Estimates, from a fitted model

Columns: ML-estimated band gap [eV]; ML-estimated hardness [GPa]; ML-estimated static relative permittivity; ML-estimated shear modulus [GPa]
BiPtSe2I: 0.77, 1.12, 21.1, 15.2
Nb2PdS6: 0.82, 2.94, 18.0, 25.4
Na2Ga2GeSe6: 2.57, 2.21, 9.3, 11.7
RbTb2AgSe4: 1.75, 1.85, 13.2, 23.5
CsSmGeS4: 3.21, 2.19, 10.9, 13.6
CsSn0.05Ge0.95Br3: 2.37, 0.73, 15.4, 7.7
Li0.96Zn0.04Ge1.95Ga0.05N3: 3.80, 13.4, 9.3, 89
Cs2AgBi0.27Sb0.73Br6: 2.14, 0.76, 13.4, 8.9
Nd2CrO6: 2.35, 5.6, 14.8, 40.7
GaClWI6: 1.36, 1.24, 7.1, 6.8
Bi0.41Sb1.59Se3: 0.95, 0.84, 98, 16.1
Mg0.5Be2.5P2: 1.66, 7.5, 13.9, 64
Sr3B1.06I0.0291Br0.9409O0.05: 0.73, 1.97, 14.6, 16.1
BaNaAs: 1.11, 2.48, 17.7, 21.2
Sm3GaCuTe7: 0.84, 2.85, 17.8, 23.5
Ag3TaSe4: 2.26, 1.19, 5.7, 9.8
EuTm2S4: 1.83, 2.95, 14.1, 36.7
Lu4Si3Ge3S18: 2.99, 3.55, 10.3, 23.8
ZnIn2Te0.5Se3.5: 1.75, 1.88, 10.5, 19.0
NaVIr0.25Ge1.75O6: 2.09, 7.1, 9.8, 45.5
NiCaO2: 2.73, 6.8, 12.8, 76
VNiTeAs2: 0.11, 4.56, 20.8, 39.5
K2Ta4O11: 3.94, 7.6, 37.0, 67
SrBaTeO: 3.02, 2.30, 12.5, 19.3
Pb0.95Hg0.05Cl4: 2.58, 0.51, 8.8, 5.3
PFe(BiO3)2: 2.08, 4.35, 19.4, 36.5
TiOF: 1.49, 8.3, 12.4, 58
Na2SmSn2PO4: 2.25, 4.12, 15.8, 28.5
Be0.85Zn0.15As2: 1.17, 6.5, 12.3, 45.6
Pr0.4Sm0.6ClO: 4.54, 2.93, 13.4, 42.2
Sn0.598Ge0.3986Te: 0.44, 0.94, 43.6, 14.2
AlCoF6: 3.79, 5.4, 5.5, 45.4